Calculated results with some random noise added

GaN (P63mc), +2 state of Mo on interstitial sites, wurtzite, unpaired electrons: 2 by approximate r2SCAN → migration barrier (within the (0 0 1) plane) 0.77 eV